Estimates for ideal, clean interfaces

compound & method & ideal work of separation [J m-2] \\
\hline
platinum (100) on iridium (110) & ML-estimated r2SCAN+rVV10 & 4.85 \\
bismuth (011̄2) on vanadium (110) & ML-estimated r2SCAN+rVV10 & 2.66 \\